Machine-learning estimates, not calculations

With ML-estimated r2SCAN+rVV10, we obtain for F-43m YNiSb(110) on Pa-3 MgSe2(110) a work per unit area to separate the interface into two free surfaces of 2.16 J/m^2.

Calculations on a cubic NdTe (100)/rhombohedral RbTmO2 (0001) junction with ML-estimated r2SCAN+rVV10 (remark: this method failed a lab check: work of separation) yield a work per unit area to separate the interface into two free surfaces of 0.23 J/m^2.

With ML-estimated r2SCAN+rVV10, we obtain for I4/mcm Zr2Ni(110) on Im-3m W(100) a work per unit area to separate the interface into two free surfaces of 5.32 J/m^2.

With ML-estimated r2SCAN+rVV10, we obtain for a tetragonal PdHg (101)/cubic Li2S (111) junction (remark: this method failed a lab check: work of separation) a work per unit area to separate the interface into two free surfaces of 0.57 J/m^2.

With ML-estimated r2SCAN+rVV10, we obtain for a cubic Co (100)/tetragonal Zr2Ni (110) junction a work per unit area to separate the interface into two free surfaces of 4.31 J/m^2.

With ML-estimated r2SCAN+rVV10, we obtain for a tetragonal In (001)/SiO2 (001) [I-42d] junction (remark: this method failed a lab check: work of separation) a work per unit area to separate the interface into two free surfaces of 1.53 J/m^2.

With ML-estimated r2SCAN+rVV10, we obtain for a tetragonal FeNi (001)/hexagonal Sc5Si3 (0001) junction a work per unit area to separate the interface into two free surfaces of 3.48 J/m^2.

With ML-estimated r2SCAN+rVV10, we obtain for a cubic LuMg (100)/cubic AlAs (100) junction (remark: this method failed a lab check: work of separation) a work per unit area to separate the interface into two free surfaces of 2.99 J/m^2.

Calculations on a hexagonal Re (0001)/hexagonal NbN (10-10) junction with ML-estimated r2SCAN+rVV10 yield a work per unit area to separate the interface into two free surfaces of 3.4 J/m^2.

With ML-estimated r2SCAN+rVV10, we obtain for the CaZrO3 (001)–Pd (001) interface (remark: this method failed a lab check: a work of adhesion's change between two substrates) a reversible work per unit area to separate the interface into two free surfaces of 1.37 J/m^2.

Calculations on an orthorhombic IrGe (011)/tetragonal HfO2 (001) junction with ML-estimated r2SCAN+rVV10 (remark: this method failed a lab check: work of separation) yield a work per unit area to separate the interface into two free surfaces of 1.01 J/m^2.

Calculations on Fm-3m Pt(110) on P-4m2 AlInAs2(112) [zincblende (110)] with ML-estimated r2SCAN+rVV10 (remark: this method failed a lab check: work of separation) yield a work per unit area to separate the interface into two free surfaces of 3.14 J/m^2.

Calculations on a cubic Cs (100)/tetragonal TiH2 (112) junction with ML-estimated r2SCAN+rVV10 yield a work per unit area to separate the interface into two free surfaces of 0.58 J/m^2.

Calculations on an orthorhombic LaYO3 (110)/hexagonal Al5C3N (0001) junction with ML-estimated r2SCAN+rVV10 yield a work per unit area to separate the interface into two free surfaces of 1.31 J/m^2.

With ML-estimated r2SCAN+rVV10, we obtain for an orthorhombic Co2Si (100)/tetragonal BaSrTi2O6 (100) [perovskite (110)] junction (remark: this method failed a lab check: work of separation) a work per unit area to separate the interface into two free surfaces of 1.48 J/m^2.

With ML-estimated r2SCAN+rVV10, we obtain for a tetragonal NbPd3 (001)/trigonal HfSe2 (0001) junction (remark: this method failed a lab check: work of separation) a work per unit area to separate the interface into two free surfaces of 1.19 J/m^2.